ML-r2SCAN+rVV10 with HSE06 band edges predicts that the AuIn2(111)/monolayer SnS junction (remark: this method failed a lab check) has an electron barrier of 0.8 eV. ML-r2SCAN+rVV10 with HSE06 band edges gives Fm-3m MgSe(100) with a Fm-3m Ir(110) overlayer, lattice match 2 (remark: this method failed a lab check) an electron barrier of 0.7 eV. ML-r2SCAN with HSE06 band edges predicts that the point defect Al_Si in MgN6Si2Sr4 [Fddd] (remark: further charges may be stable) has a transition level above valence band (0/-1) of 0.7 eV. ML-r2SCANh gives BaNiO5Sr [C2/c] an electronic permittivity of 4.3.